Machine-learning estimates, not calculations

According to surrogate HSE06, Fe at an Al site next to an Y_Al substitution in alpha-Al2O3 (space group R-3c) (remark: shallow levels aren't counted) has a transition level above valence band (0/-1) of 4.2 eV.
According to ML-estimated HSE06, Ba on the C sublattice next to N on the C sublattice in 4H-SiC (space group P63mc) (remark: shallow levels aren't counted) has an energy of the 0/-1 transition above the valence band top of 1.96 eV.
At the ML-HSE06 level, substitutional W on the Zr site in the first coordination shell of the V_O defect in HfZrO4 (space group Pc) (an ordered alloy) (remark: shallow levels aren't counted) shows a -1/-2 thermodynamic level (from VBM) of 4.65 eV.
At the surrogate HSE06 level, the Nb_Ga-F_i complex in zinc-blende GaAs (remark: shallow levels aren't counted) shows a ε(0/-1) − E_V of 0.96 eV.
According to ML-HSE06, Sc on the Ga site beside Mn replacing a Ga atom in InGaZnO4 (space group P2/m) (an ordered alloy) (remark: shallow levels aren't counted) has a position of the +2/+1 level above the VBM of 0.39 eV.
According to estimated HSE06, W on In's site next to interstitial Mn in bixbyite In2O3 (space group Ia-3) (remark: shallow levels aren't counted) has a transition level for +4/+3 relative to the VBM of 1.33 eV.
At the ML-predicted HSE06 level, Cl on S's site next to Ti on Zn's site in zinc-blende ZnS (space group F-43m) (remark: shallow levels aren't counted) shows a ε(+1/0) − E_V of 2.8 eV.
At the ML-predicted HSE06 level, the Be-on-Hf substitution with Sc occupying one Hf site as its nearest neighbour in monoclinic HfO2 (remark: shallow levels aren't counted) shows a ε(-1/-3) above the valence band maximum of 1.81 eV.
At the ML-predicted HSE06 level, a complex of substitutional Na on the Si sublattice and an extra, interstitial H atom in α-quartz SiO2 (remark: shallow levels aren't counted) shows an energy of the -1/-2 transition above the valence band top of 3.63 eV.
At the ML-HSE06 level, a missing calcium atom beside an As_Ca substitution in cubic CaF2 (remark: shallow levels aren't counted) shows a ε(-3/-5) − E_V of 8.46 eV.
At the ML-predicted HSE06 level, a complex of a Ca_Ga substitution and a Te_N substitution in α-GaN (remark: shallow levels aren't counted) shows a transition level above valence band (+1/0) of 0.93 eV.
At the surrogate HSE06 level, Ag occupying one Si site in the first coordination shell of substitutional Ga on the Si site in diamond cubic Si (remark: shallow levels aren't counted) shows a ε(+1/0) − E_V of 0.12 eV.
According to surrogate HSE06, one P atom in place of a host Hf atom and a single C atom replacing Hf on neighbouring sites in hafnon, HfSiO4 (remark: shallow levels aren't counted) has an energy of the +1/-1 transition above the valence band top of 4.18 eV.
At the ML-HSE06 level, the Be_Sn-Sb_Sn pair in rutile SnO2 (remark: shallow levels aren't counted) shows a transition level for +1/0 relative to the VBM of 0.73 eV.
At the ML-estimated HSE06 level, In replacing a B atom paired with Sn replacing a B atom in h-BN (space group P63/mmc) (remark: shallow levels aren't counted) shows a transition level above valence band (+1/-1) of 3.32 eV.
At the ML-predicted HSE06 level, a complex of a Ba_Zr substitution and a fluorine atom at an interstitial site in m-ZrO2 (remark: shallow levels aren't counted) shows a thermodynamic charge transition level (-1/-3) from the valence band of 2.28 eV.
At the ML-estimated HSE06 level, a nearest-neighbor pair of an O vacancy and Re replacing a Ga atom in β-Ga2O3 (remark: shallow levels aren't counted) shows a thermodynamic charge transition level (+3/+2) from the valence band of 2.22 eV.
According to ML-HSE06, a nearest-neighbor pair of a P_Ge substitution and a K_Ge substitution in α-Ge (remark: shallow levels aren't counted) has an energy of the 0/-1 transition above the valence band top of 0.45 eV.
At the estimated HSE06 level, the nearest-neighbour configuration of As occupying one Ge site and a single Ge vacancy in zinc-blende SiGe (an ordered alloy) (remark: shallow levels aren't counted) shows a E(0/-1) − E_VBM of 0.38 eV.
According to ML-HSE06, a Ti_Zn substitution beside Sr in place of one Zn atom in wurtzite ZnO (remark: shallow levels aren't counted) has a transition level above valence band (+2/+1) of 2.37 eV.
According to ML-estimated HSE06, Li on Mg's site next to P on O's site in periclase (MgO) (remark: shallow levels aren't counted) has a transition level above valence band (+4/+2) of 1.02 eV.
At the ML-estimated HSE06 level, the As_O-C_i pair in hexagonal La2O3 (remark: shallow levels aren't counted) shows a location of ε(-1/-3) above the valence band edge of 4.02 eV.
According to ML-predicted HSE06, substitutional Ca on the Si site in the first coordination shell of the Al-on-Si substitution in β-Si3N4 (remark: shallow levels aren't counted) has a 0/-1 level relative to the VBM of 1.07 eV.
At the ML-estimated HSE06 level, the nearest-neighbour pair of the V_In defect and Re on the In sublattice in zinc-blende InP (remark: shallow levels aren't counted) shows a E(0/-1) − E_VBM of 0.48 eV.